crystal & symmetry & method & remark & top optical phonon [cm⁻¹] \\
\hline
Sn7SiO16 & Immm & ML-r²SCANh & without LO-TO splitting & 821 \\
Ba6La2Au4O15 & I-4 & ML-DFT (r2SCAN) & without LO-TO splitting & 622 \\
triclinic AuScO3 & P-1, No. 2 & ML-DFT (r2SCAN) & without LO-TO splitting & 690 \\
tetragonal InRa2O3F & P4/nmm, No. 129 & ML-DFT (r2SCAN) & without LO-TO splitting & 562 \\
rhombohedral Sr6GdRhB6O18 & R-3, No. 148 & ML-DFT (r2SCAN) & without LO-TO splitting & 1369 \\
Li4ThMoO8 & I-4 & ML-DFT (r2SCAN) & without LO-TO splitting & 863 \\
BaVF6 & P-1 & ML-r²SCAN+U & without LO-TO splitting & 637 \\
orthorhombic Sc2Ba2Te5 & Pccm, No. 49 & ML-DFT (r2SCAN) & without LO-TO splitting & 259 \\
BaMn2As2 & P-3m1 & ML-r²SCAN+rVV10 & without LO-TO splitting & 218 \\
C9H21Bi & Pc & ML-DFT (r2SCAN) & without LO-TO splitting & 3214 \\
orthorhombic CdBaSiS4 & Ama2, No. 40 & ML-DFT (r2SCAN) & without LO-TO splitting & 542 \\
orthorhombic CuGeSiO5 & Pnma, No. 62 & ML-r²SCAN+U & without LO-TO splitting & 1117 \\
trigonal Pd3Bi2S6 & P-3m1, No. 164 & ML-DFT (r2SCAN) & without LO-TO splitting & 340 \\
Cu23VO24 & P-1 & ML-r²SCAN+U & without LO-TO splitting & 685 \\
orthorhombic ZnDyCsTe3 & Cmcm, No. 63 & ML-r²SCAN+rVV10 & without LO-TO splitting & 186 \\
triclinic BiSmSb6Se6O6 & P1, No. 1 & ML-r²SCAN+rVV10 & without LO-TO splitting & 606 \\